| crystal | symmetry | case | functional | formation energy E_f [eV] |
|---|---|---|---|---|
| Ni3Si | I-4, no. 82 | neutral Ni monovacancy, Ni-rich | ML-r²SCAN | 1.00 |